Machine-learning estimates, not calculations

film of orthorhombic antiperovskite Sr3SiO(010) on orthorhombic Si2N2O(110) by ML-r2SCAN+rVV10 => work of separation 2.8 J/m²
film of cubic La(111) on cubic BaF2(111) by ML-r2SCAN+rVV10 (remark: this method failed a lab check: work of separation) => work of separation 0.7 J/m²
film of hexagonal NbN(10-10) on cubic HoTl(110) by ML-r2SCAN+rVV10 => work of separation 2.5 J/m²
film of rhombohedral CdCl2(0001) on orthorhombic GeF2(101) by ML-r2SCAN+rVV10 => work of separation 0.2 J/m²
Pt(001) on top of BaO-terminated BaTiO3(001) (cubic perovskite structure) by ML-r2SCAN+rVV10 (remark: this method failed a lab check: a work of adhesion's change between two substrates) => work of separation 0.9 J/m²
film of cubic YH2(111) on tetragonal ZnF2(101) by ML-r2SCAN+rVV10 (remark: this method failed a lab check: work of separation) => work of separation 1.4 J/m²
film of cubic TiC(100) on α-Pa(110) by ML-r2SCAN+rVV10 => work of separation 3.3 J/m²
film of delafossite PtCoO2(0001) on cubic TiRu(110) by ML-r2SCAN+rVV10 => work of separation 7 J/m²
film of SnSe(010) (Cmcm) on rhombohedral RbHoSe2(10-11) by ML-r2SCAN+rVV10 => work of separation 0.3 J/m²
film of tetragonal SnO2(110) on cubic Ca3SnO(110) by ML-r2SCAN+rVV10 => work of separation 2 J/m²
film of orthorhombic BeSiN2(010) on rhombohedral MgCN2(01-12) by ML-r2SCAN+rVV10 => work of separation 0.9 J/m²
film of cubic CoCr2O4(110) on orthorhombic Ag2SO4(011) by ML-r2SCAN+rVV10 => work of separation 1.1 J/m²
film of cubic ZrB12(110) on ferroelectric orthorhombic ZrO2(110) by ML-r2SCAN+rVV10 (remark: this method failed a lab check: work of separation) => work of separation 2.9 J/m²
film of orthorhombic SrRuO3(010) on FeB-type ZrGe(010) by ML-r2SCAN+rVV10 => work of separation 3.4 J/m²
Pbca ZnSb(001) on P-3m1 Mg3Nb6O11(10-10) by ML-r2SCAN+rVV10 => work of separation 1.3 J/m²
P-6m2 WC(10-11) on Fm-3m PbS(111) by ML-r2SCAN+rVV10 (remark: this method failed a lab check: work of separation) => work of separation 1.9 J/m²
P6/mmm TaB2(10-11) on C2/m NbAs2(20-1) by ML-r2SCAN+rVV10 => work of separation 1.9 J/m²
film of orthorhombic YSi(010) on orthorhombic ZrGe2(021) by ML-r2SCAN+rVV10 => work of separation 2.1 J/m²
Fm-3m HfB12(111) on R-3c InF3(0001) by ML-r2SCAN+rVV10 (remark: this method failed a lab check: work of separation) => work of separation 1.4 J/m²
film of cubic ScB12(111) on rhombohedral RbYS2(10-14) by ML-r2SCAN+rVV10 (remark: this method failed a lab check: work of separation) => work of separation 0.9 J/m²
film of cubic CdTe(110) on rhombohedral NaInS2(10-14) by ML-r2SCAN+rVV10 => work of separation 0.3 J/m²
Pnma TlF3(101) on Fd-3m C(110) by ML-r2SCAN+rVV10 => work of separation 1.5 J/m²
P63mc PbI2(0001) [4H polytype] on Fm-3m CaS(100) by ML-r2SCAN+rVV10 => work of separation 0.2 J/m²
film of orthorhombic Ru5Si3(010) on tetragonal SrCu2O2(100) by ML-r2SCAN+rVV10 (remark: this method failed a lab check: work of separation) => work of separation 1.9 J/m²
TiAl(101) on ZnTiO3(10−14) (ilmenite structure) by ML-r2SCAN+rVV10 (remark: this method failed a lab check: a work of adhesion's change between two substrates) => work of separation 2.1 J/m²
film of orthorhombic Bi2O2S(021) on trigonal La2O2S(0001) by ML-r2SCAN+rVV10 => work of separation 0.7 J/m²
Pm-3m ThTe(110) on Fm-3m PbSe(110) by ML-r2SCAN+rVV10 (remark: this method failed a lab check: work of separation) => work of separation 1.2 J/m²
P63/mmc Zr2InN(0001) on Pm-3n V3Si(100) by ML-r2SCAN+rVV10 => work of separation 4.2 J/m²
film of orthorhombic IrSi(011) on hcp Er(10-10) by ML-r2SCAN+rVV10 => work of separation 4.3 J/m²
film of α-Pt2Si(112) on fcc Th(100) by ML-r2SCAN+rVV10 => work of separation 3.7 J/m²
Fm-3m Rh(100) on Cmcm KCuO2(010) by ML-r2SCAN+rVV10 (remark: this method failed a lab check: work of separation) => work of separation 0.4 J/m²
film of D022 NbGa3(101) on orthorhombic Si2N2O(110) by ML-r2SCAN+rVV10 (remark: this method failed a lab check: work of separation) => work of separation 1.8 J/m²